Estimates, from a fitted model

Columns: ML-estimated static dielectric constant; ML-estimated high-frequency dielectric constant; ML-estimated average volume per atom [Å³]
Li8PdO6 10 3.82 8.63
La2CrCl9 8 3.53 25.3
Bi5ClO13Si3 31 4.43 14.61
Sc6Co3Cu2Se14 17 9.6 21.5
Sr3O4 (No. 135) 12 3.40 16.43
Sr3S2O9 12 2.79 13.29
FeTi2(AsO5)2 (P21/c) 12 3.93 12.29
DyTiSbO6 19 4.18 12.42
Ti0.24Sn0.76PbO3 180 5.6 13.58
NaMoVO6 11 4.05 13.21
SrCr2GeP4 19 12.4 18.94
H4CSe2O10 5.5 2.62 11.44
Ba5MnNb2CdO12 33 4.53 15.10
europium(II) bromide 7.9 3.29 31.8
Ba4NdB3O10 12 3.17 15.49
MgMoCO5 9 3.50 11.04
BCuClO4F4 3.8 2.20 12.99
Te0.2Se0.8 15 11.2 27.8
Al2AgBr0.4Cl4.6O 4.8 2.61 25.7
NaLuH2P2O8 7.4 2.61 11.30
CoSr2Ge2S7 10 4.89 23.6
ScTaO4 23 4.56 11.54
BiNbCu0.0063Ag0.0007V0.006O4.022 (Pnna) 47 5.6 13.81
EuH3GdSO7 10 3.23 10.81